layered LiNbO2(0001) with a cubic TiN(100) overlayer by ML-r²SCAN+rVV10 (remark: this method failed a lab check) => work of separation 0.82 J m-2
P-31m Ta2N(10-10) on Fm-3m MnSe(100) by ML-r²SCAN+rVV10 (remark: this method failed a lab check) => work of separation 2.36 J m-2
cubic LaAlO3(110) with an orthorhombic GeF2(011) overlayer by ML-r²SCAN+rVV10 (remark: this method failed a lab check) => work of separation 1.24 J m-2
trigonal AlPO4(10-10) with a cubic LuS(100) overlayer by ML-r²SCAN+rVV10 (remark: this method failed a lab check) => work of separation 0.93 J m-2
tetragonal CaHCl(001) with a C49 ZrSi2(010) overlayer by ML-r²SCAN+rVV10 (remark: this method failed a lab check) => work of separation 0.60 J m-2
R-3m MoB2(10-11) on Fm-3m Cu(100), fit 2 by ML-r²SCAN+rVV10 (remark: this method failed a lab check) => work of separation 3.58 J m-2
orthorhombic NiGe(011) with a tetragonal Ta3B2(100) overlayer by ML-r²SCAN+rVV10 (remark: this method failed a lab check) => work of separation 3.96 J m-2
cubic Ge(100) with a fcc Cu(111) overlayer by ML-r²SCAN+rVV10 (remark: this method failed a lab check) => work of separation 2.22 J m-2
F-43m DyNiSb(100) on P63/mmc WSe2(0001) by ML-r²SCAN+rVV10 (remark: this method failed a lab check) => work of separation 0.77 J m-2
trigonal SrMg2Sb2(10-11) with a zinc-blende ZnTe(110) overlayer, lattice match 2 by ML-r²SCAN+rVV10 (remark: this method failed a lab check) => work of separation 0.34 J m-2
α-MoB(001) with a cubic ZrN(100) overlayer by ML-r²SCAN+rVV10 (remark: this method failed a lab check) => work of separation 3.13 J m-2
P42/mnm RuO2(100) on F-43m CdSe(110) by ML-r²SCAN+rVV10 (remark: this method failed a lab check) => work of separation 0.70 J m-2
Fm-3m Pt(111) on Fdd2 PdF4(100) by ML-r²SCAN+rVV10 (remark: this method failed a lab check) => work of separation 1.89 J m-2
cuprite Cu2O(111) with a monoclinic TiS3(10-1) overlayer by ML-r²SCAN+rVV10 (remark: this method failed a lab check) => work of separation 0.88 J m-2
antifluorite K2Te(110) with an orthorhombic HfSi2(021) overlayer by ML-r²SCAN+rVV10 (remark: this method failed a lab check) => work of separation 0.61 J m-2
cubic CuI(110) with a cubic Co2MnSi(110) overlayer by ML-r²SCAN+rVV10 (remark: this method failed a lab check) => work of separation 1.29 J m-2
tetragonal CuInSe2(101) with an olivine-type Ca2GeO4(100) overlayer by ML-r²SCAN+rVV10 (remark: this method failed a lab check) => work of separation 0.74 J m-2
ferroelectric orthorhombic ZrO2(100) with a cubic RbGeI3(110) overlayer by ML-r²SCAN+rVV10 (remark: this method failed a lab check) => work of separation 0.37 J m-2
fluorite-type PtIn2(111) with a bcc W(111) overlayer by ML-r²SCAN+rVV10 (remark: this method failed a lab check) => work of separation 3.14 J m-2
monoclinic Co2Al9(101) with a cubic ScAl3(100) overlayer by ML-r²SCAN+rVV10 (remark: this method failed a lab check) => work of separation 2.69 J m-2
SiO2(101) (I-42d) with a rhombohedral Zr3O(0001) overlayer by ML-r²SCAN+rVV10 (remark: this method failed a lab check) => work of separation 3.28 J m-2
cubic CdTe(111)B with a trigonal Si3N4(10-10) overlayer, lattice match 2 by ML-r²SCAN+rVV10 (remark: this method failed a lab check) => work of separation 1.37 J m-2
orthorhombic Sc2Se3(001) with a L12 VRh3(100) overlayer by ML-r²SCAN+rVV10 (remark: this method failed a lab check) => work of separation 2.22 J m-2
α-GaGeTe(0001) with a trigonal CaMg2Bi2(0001) overlayer by ML-r²SCAN+rVV10 (remark: this method failed a lab check) => work of separation 0.32 J m-2